Properties predicted by machine learning for materials that may not exist (not calculations):

With ML-DFT-r2SCAN, we obtain for the YC2/AlGaAs2 (001) interface a specific interface energy γ_i of -0.23 J/m^2. With ML-DFT-r2SCAN, we obtain for Hf8Cu5 in R-3m a bulk modulus of 126 GPa. With ML-DFT-r2SCAN, we obtain for Ca2AlCoNiIr8Rh3 in Imm2 a plasma frequency of 3.11 eV. With ML-r2SCAN+rVV10, we obtain for the (01-12) surface of AgBiS2 in R-3m an IP of 5.00 eV. Calculations on NaCa2Mg2AlN3 in Cm with ML-DFT-r2SCAN yield a mean linear CTE at 300 K of 14.4 ppm/K. Calculations on Zn3In(AcO3)3 in P-1 with ML-DFT-r2SCAN yield a formation energy per atom of -2.58 eV/atom. Calculations on melt-quenched amorphous Zr25.8Y9.1O65.2 with ML-r2SCAN with HSE06's shift (remark: a learned potential made the glass; this method failed a lab check) yield an estimated E_Tauc of 5.16 eV. With ML-DFT-r2SCAN, we obtain for Rb2BiF6 in P21/c an estimated energy band gap of 0.51 eV. Calculations on melt-quenched amorphous silicon-arsenic-antimony-tellurium (5 at.% Si, 25 at.% As, 18 at.% Sb and 52 at.% Te) with ML-DFT-HSE06 (remark: a learned potential made the glass) yield an estimated bandgap without tail states of 1.35 eV. With ML-DFT-r2SCAN, we obtain for the (121) surface of LuYO3 in Pnma an energy of hydrogen adsorption with the regularized-restored SCAN (r²SCAN) functional of 0.25 eV. With ML-HSE06 with spin–orbit coupling, we obtain for In0.25Al0.75N/In0.1875Al0.8125N on AlN(0001) (remark: this method failed a lab check) a CBM of In0.1875Al0.8125N relative to In0.25Al0.75N of 0.27 eV. Calculations on melt-quenched amorphous Ta15.7Si8.6Al7.7O68 with ML-DFT-r2SCAN (remark: a learned potential made the glass) yield a low-frequency dielectric constant of 9.7. Calculations on the (130) surface plane of Y5Cu5S3O8 in Cmm2 (from the bulk band edges) with ML-DFT-HSE06 yield an IP of 4.78 eV. Calculations on amorphous Si62Ta30Y8 oxide with ML-DFT-r2SCAN (remark: a learned potential made the glass) yield an estimated gap with tail states of 4.03 eV. With ML-r2SCAN+rVV10, we obtain for a Sn (110)/cubic LaAlO3 (110) junction (remark: this method failed a lab check) a work of separation W_sep of 0.76 J/m^2. With ML-r2SCAN with HSE06 band edges, we obtain for a Br dopant on a S site in ZnS in R3m (in the growth that favours it most) (remark: further charges may be stable) an E_form (E_F at midgap) of 0.37 eV. With ML-DFT-r2SCAN, we obtain for a dilute As solute in In in I4/mmm a solution energy relative to the elemental solute of 0.44 eV. With ML-DFT-r2SCAN, we obtain for the (10-10) surface plane of Tm8CoIn3 in P6_3mc a vacuum work function of 3.50 eV. Calculations on the (130) surface plane of SrLaCoO4 in Cmcm with ML-r2SCAN+U yield an IP of 4.03 eV. With ML-DFT-r2SCAN, we obtain for Nb5W in P4/mmm a plasma frequency of 7.71 eV. Calculations on a Sr3Ga gate on a-HfO2 with ML-DFT-r2SCAN (remark: a learned potential made the glass) yield an unrelaxed interfacial separation energy per unit area of 2.56 J/m^2. With ML-DFT-r2SCAN, we obtain for melt-quenched amorphous cobalt-tantalum-silicon-boron (37 at.% Co, 9 at.% Ta, 28 at.% Si and 26 at.% B) (remark: a learned potential made the glass; the modulus is about 15% above a fully relaxed glass's) a Young's modulus of 204 GPa. Calculations on the single-layer GeSe/NiSi2 (111) interface with ML-r2SCAN+rVV10 with HSE06 band edges (remark: this method failed a lab check) yield a Φ_Bn of 1.02 eV. Calculations on the β-Ga0.5Al1.5O3/β-Ga2O3 interface grown on β-Al0.75In0.5Ga0.75O3(010) with an ML model of a dielectric-dependent hybrid with spin–orbit coupling (remark: this method failed a lab check) yield a CBM of β-Ga2O3 relative to β-Al1.5Ga0.5O3 of -1.39 eV.